Calculated results with some random noise added

Task: estimate the approximate HSE06 result for the vacancy-Zr pair (Va_Hf–Zr_Hf) in o-HfO2 (Pca2_1, no. 29) (remark: Zr_Hf–v_Hf(0) has rearranged away from the named sites; the host may rearrange around Zr_Hf–v_Hf(0); Zr_Hf–v_Hf can rearrange into a lower defect; v_Hf(0) can rearrange into a lower defect; the host may rearrange around v_Hf(0); v_Hf can rearrange into a lower defect).
Answer: binding energy (positive if they attract) (Fermi level at the host's own trapped hole's level) -0.17 eV

Task: estimate the approximate HSE06 result for the Zr-Hf pair (Zr_Al–Hf_Al) in α-Al2O3 (R-3c, no. 167) (remark: some electrons of Hf_Al–Zr_Al(-3) may be the host's own; some electrons of Hf_Al(-2) may be the host's own).
Answer: binding energy (positive if they attract) (Fermi level at the conduction band's bottom) 1.73 eV